Machine-learning estimates, not calculations

surrogate r²SCAN+rVV10 predicts that Ti$_{3}$Al(0001)/Tm$_{2}$O$_{2}$S(0001) (remark: this method failed a lab check: work of separation) has a work of separation per unit area of 2.41 J/m^2.

surrogate r²SCAN+rVV10 predicts that GdTaO$_{4}$(001)/ThO$_{2}$(110) has a work of separation per unit area of 1.26 J/m^2.

surrogate r²SCAN+rVV10 predicts that Na(110)/Nb$_{3}$Se$_{4}$(10$\bar{1}$0) has a work of separation per unit area of 1.17 J/m^2.

surrogate r²SCAN+rVV10 predicts that NiGe(001)/NbPd$_{3}$(001) has a work of separation per unit area of 3.45 J/m^2.

surrogate r²SCAN+rVV10 gives the interface between Y(0001) and YSi(111) (remark: this method has passed no lab check, and failed one on pairs that react) an interface separation energy of 2.09 J/m^2.

surrogate r²SCAN+rVV10 gives the interface between Ca(001) and W$_{2}$C(111) (remark: this method has passed no lab check, and failed one on pairs that react) an interface separation energy of 2.4 J/m^2.

surrogate r²SCAN+rVV10 gives Pm-3m MgAg(100) on I41/amd YSi2(001) a work of separation per unit area of 1.93 J/m^2.

surrogate r²SCAN+rVV10 gives F-43m BeTe(110) on I-42d CuBSe2(101) a work of separation per unit area of 0.68 J/m^2.

surrogate r²SCAN+rVV10 gives P63/mmc Ru(0001) on P-4m2 InGaSb2(100) [zincblende (110)] (remark: this method failed a lab check: work of separation) a work of separation per unit area of 2.29 J/m^2.

surrogate r²SCAN+rVV10 gives P-62m TaN(10-11) on P63/mmc ZrNi3(10-10) a work of separation per unit area of 3.67 J/m^2.

surrogate r²SCAN+rVV10 predicts that Cu$_{3}$Al(001)/PdSi(101) has a work of separation per unit area of 2.92 J/m^2.

surrogate r²SCAN+rVV10 gives Pnnm RuSb2(110) on F-43m InSb(110) a work of separation per unit area of 0.73 J/m^2.

surrogate r²SCAN+rVV10 gives Sn(101)/HoTl(111) a work of separation per unit area of 1.91 J/m^2.

surrogate r²SCAN+rVV10 predicts that Fd-3m TiW(100) [bcc (100)] on P-6m2 GaSe(0001) (remark: this method failed a lab check: work of separation) has a work of separation per unit area of 2.08 J/m^2.

surrogate r²SCAN+rVV10 gives LaZn(111)/MgF$_{2}$(101) (remark: this method failed a lab check: work of separation) a work of separation per unit area of 0.79 J/m^2.

surrogate r²SCAN+rVV10 predicts that Sc(0001) on B-ended YB2(0001) (aluminium diboride structure) (remark: this method has passed no lab check, and failed one on pairs that react) has an interface separation energy of 7.22 J/m^2.

surrogate r²SCAN+rVV10 predicts that GeS(100)/LaBr$_{3}$(11$\bar{2}$0) has a work of separation per unit area of 0.24 J/m^2.

surrogate r²SCAN+rVV10 predicts that Im-3m W(100) on Cmcm CaSO4(001) (remark: this method failed a lab check: work of separation) has a work of separation per unit area of 0.81 J/m^2.

surrogate r²SCAN+rVV10 gives CaSnF$_{6}$(01$\bar{1}$2)/SnO$_{2}$(100) a work of separation per unit area of 0.95 J/m^2.

surrogate r²SCAN+rVV10 predicts that TmIn$_{3}$(110)/Zn(0001) has a work of separation per unit area of 1.58 J/m^2.

surrogate r²SCAN+rVV10 gives ThIr$_{5}$(10$\bar{1}$0)/TiRe(100) a work of separation per unit area of 5.74 J/m^2.

surrogate r²SCAN+rVV10 gives IrO$_{2}$(100)/OsAl$_{2}$(101) (remark: this method failed a lab check: work of separation) a work of separation per unit area of 4.94 J/m^2.

surrogate r²SCAN+rVV10 gives P6/mmm ScB2(0001) on P6222 NbGe2(0001) a work of separation per unit area of 4.1 J/m^2.

surrogate r²SCAN+rVV10 predicts that ScSi(111)/GdTaO$_{4}$(010) (remark: this method failed a lab check: work of separation) has a work of separation per unit area of 1.08 J/m^2.